Compound, Space group, Functional, Bulk modulus B0 [GPa]
Sc3Ni2AgRh3, P3m1, ML-DFT (r2SCAN), 149
O8 P2 Pt1 Sr1, "P-3, No. 147", ML-DFT (r2SCAN), 66
ZnTaRuON3, P-4m2, ML-DFT (r2SCAN), 234
As4 Si3, "P-43m, No. 215", ML-DFT (r2SCAN), 66